Machine-learning estimates, not calculations

Formula, Method, Remark, Work of separation W_sep [J m-2]
Sr(111) on RuO2(110) (rutile structure), ML-estimated r2SCAN+rVV10, "this method has passed no lab check, and failed one on pairs that react", 3.36